PdV₅ intermetallic in F-43m; ML-r2SCAN; interband ε2 (0.5 eV) 101